Neural-network predictions for real and hypothetical materials

BaSnCrF7(111) surface (P2/c) | ML-r2SCAN meta-GGA | surface formation energy 0.37 J m⁻²